formula, space group, functional, remark, highest Γ-point phonon frequency [cm⁻¹]
H2TiF6, C2/m, ML-r²SCAN, without LO-TO splitting, 2963
MoZrO5, P4/n, ML-r²SCAN, without LO-TO splitting, 954
Sr5Ta4O15, P-3m1, ML-r2SCANh, without LO-TO splitting, 902
SnBi2Se4, R-3m, ML-r2SCAN+rVV10, without LO-TO splitting, 176
YCaP7O20, C2/c, ML-r²SCAN, without LO-TO splitting, 1386
Sr2SeF2, P-3m1, ML-r²SCAN, without LO-TO splitting, 273
Cs3Ir2H9, P63/mmc, ML-r²SCAN, without LO-TO splitting, 2174
W3ZnSrO8, I-42d, ML-r²SCAN, without LO-TO splitting, 785